Machine-learning estimates, not calculations

| Crystal | Method | Remark | Work of separation per unit area [J m-2] |
|---|---|---|---|
| cubic ZrRu(111)/trigonal SrMg2As2(10-11) interface | surrogate r2SCAN+rVV10 | this method failed a lab check: work of separation | 2.17 |
| P63/mmc ZrNi3(10-10) on R-3 CrBr3(0001) | surrogate r2SCAN+rVV10 | this method failed a lab check: work of separation | 0.67 |
| Pm-3m Ba3SnO(110) on P-3m1 SnS2(0001) | surrogate r2SCAN+rVV10 | this method failed a lab check: work of separation | 0.99 |
| Pm-3n Mo3Ge(100) on Fm-3m MgS(100) | surrogate r2SCAN+rVV10 | this method failed a lab check: work of separation | 1.15 |
| monoclinic SrGa4O7(001)/cubic Na2S(110) interface | surrogate r2SCAN+rVV10 | - | 1.5 |
| P-3m1 PtSe2(0001) on P63/mmc Cr2AlC(0001) | surrogate r2SCAN+rVV10 | - | 2.36 |
| body-centered cubic W(110)/cubic Ir(111) interface | surrogate r2SCAN+rVV10 | - | 6.46 |
| CsCl-type TiRe(100)/cubic Mg2Si(110) interface | surrogate r2SCAN+rVV10 | this method failed a lab check: work of separation | 3.08 |